# Output of a DFT surrogate for real and hypothetical materials

With ML-r2SCAN meta-GGA, we obtain for rhombohedral La31TiSnIrO2 (No. 160) a plasma frequency of 1.60 eV.

Calculations on monoclinic CaNbCuAsO7 (No. 5) with ML-r2SCAN and HSE06 yield a low-frequency dielectric constant of 17.6.

Calculations on the amorphous HfO2–crystalline Ti3AlC4 interface with ML-r2SCAN meta-GGA (remark: a learned potential made the glass; this method failed a lab check) yield an effective work function of the metal on the dielectric of 3.52 eV.

With ML-r2SCAN meta-GGA, we obtain for Lu5Sn3 (P63/mcm) a plasma frequency of 1.97 eV.

Calculations on O migration by the interstitial mechanism in Bi2O3 (R-3m) (path: the easiest) with ML-r2SCAN+rVV10 on a learned potential's paths yield a migration barrier of 1.10 eV.

With ML-r2SCAN+rVV10 with HSE06 band edges, we obtain for the hexagonal BN(0001)/orthorhombic Ca2Sn(100) heterojunction a valence-band edge of BN above that of Ca2Sn of -4.79 eV.

Calculations on tetragonal bismuth aluminum oxide BiAlO3 (No. 99) with ML-HSE06 hybrid DFT yield an optical permittivity ε_opt of 4.93.

Calculations on the rhombohedral yttrium gold sulfide YAu3S3(01-12) surface (No. 148) (from the bulk band edges) with ML-HSE06 hybrid DFT yield an ionization energy of 6.00 eV.

Calculations on monoclinic Ta6Si5Pt (No. 4) with ML-r2SCAN+rVV10 yield a predicted energy band gap of 0.00 eV.

With ML-r2SCAN meta-GGA, we obtain for the amorphous Al2O3–crystalline Lu3Cd interface, interfacial oxygen 7 nm⁻² (remark: a learned potential made the glass; this method failed a lab check) an effective work function of the metal on the dielectric of 3.21 eV.

Calculations on BaSnO3/KTa0.5Nb0.5O3 on KNbO3(001) with an ML model of a dielectric-dependent hybrid with spin–orbit coupling (remark: this method failed a lab check) yield a conduction-band edge of KTa0.5Nb0.5O3 above that of BaSnO3 of 0.03 eV.

Calculations on NaPMg2F8 (I-4) with ML-HSE06 hybrid DFT yield a predicted energy band gap of 6.42 eV.

Calculations on Co57B23Hf14Sc6 metallic glass with ML-r2SCAN meta-GGA (remark: a learned potential made the glass) yield a density (d) of 9.22 g/cm³.

With an ML model of a dielectric-dependent hybrid with spin–orbit coupling, we obtain for β-Ga0.5Al1.5O3/β-Ga1.75In0.25O3, strained to β-Ga2O3 (010) (remark: this method failed a lab check) a valence-band edge of β-Al1.5Ga0.5O3 above that of β-In0.25Ga1.75O3 of -0.08 eV.

Calculations on AlAs/In0.75Al0.25As0.0625P0.9375, strained to GaAs (110) with ML-HSE06 with spin–orbit coupling (remark: this method failed a lab check) yield a conduction-band edge of In0.75Al0.25As0.0625P0.9375 above that of AlAs of 0.02 eV.

With ML-HSE06 hybrid DFT, we obtain for amorphous 41.8La2O3-58.2SiO2 (mol%) (remark: a learned potential made the glass) a predicted band gap Eg including band-tail states of 5.55 eV.

With ML-r2SCAN meta-GGA, we obtain for the tetragonal cobalt oxide Co2O(001) surface (No. 139) an adsorption energy E_ads of S at the r2SCAN level of -0.79 eV.

Calculations on a single As ↔ Mg site swap in monoclinic MgCoAs2O7 (No. 5) (charge: 0) with ML-r2SCAN+U yield a defect formation energy E_form of a closely spaced antisite pair of 2.95 eV.

Calculations on the W(110)–1L-PbI2 interface with ML-r2SCAN+rVV10 with HSE06 band edges (remark: this method failed a lab check) yield a Schottky barrier Φn of 1.06 eV.

With ML-r2SCAN meta-GGA, we obtain for the (100) surface of Tb2S3 (Imm2) (remark: 4f levels left out) an ionization energy of 5.79 eV.

With ML-r2SCAN with HSE06 band edges, we obtain for TaN on β-Ga2O3(001) (remark: this method failed a lab check) a Schottky barrier Φn of 0.05 eV.

With ML-HSE06 hybrid DFT, we obtain for the monoclinic gadolinium titanium oxide Gd2Ti4O11(30-1) surface (No. 15) (from the bulk band edges) an ionization energy of 8.11 eV.

Calculations on the (10-11) surface of Ir8O (P-3m1) with ML-r2SCAN+rVV10 yield a vacuum work function of 5.47 eV.

With ML-r2SCAN meta-GGA, we obtain for a NiAl contact to Ga2AsP(001) an interfacial energy σ of 1.30 J m⁻².

With ML-HSE06 hybrid DFT, we obtain for rhombohedral V5I11OF4 (No. 161) a predicted energy band gap of 0.67 eV.

With ML-r2SCAN meta-GGA, we obtain for a (011)-oriented surface of orthorhombic tin(IV) oxide (SnO2) (No. 62) an ionization energy of 7.94 eV.

Calculations on amorphous Sr47Ti30Si23 oxide with ML-r2SCAN meta-GGA (remark: a learned potential made the glass) yield a predicted band gap Eg including band-tail states of 3.59 eV.

With ML-r2SCAN meta-GGA, we obtain for MgSc6Se8 (Fm-3m) a predicted energy band gap of 0.00 eV.

With ML-r2SCAN+rVV10 with HSE06 band edges, we obtain for the cubic SrO(100)/cubic SrZrO3(100) heterojunction a valence-band edge of SrO above that of SrZrO3 of -0.15 eV.

Calculations on vacancy-mediated arsenic self-diffusion in orthorhombic Mg2AsP (No. 19) (ion charge: 2, path: the easiest) with ML-r2SCAN on a learned potential's paths yield a migration barrier of 1.00 eV.

With ML-r2SCAN+U, we obtain for the tetragonal Ba2SrFe2ZrO8(110) surface (No. 123) a specific surface energy of 1.14 J m⁻².

With ML-r2SCAN meta-GGA, we obtain for tetragonal Cu2AuPSe4 (No. 121) (temperature: 300) an isotopically pure average lattice thermal conductivity at 300 K (r2SCAN, BTE) of 0.61 W/mK.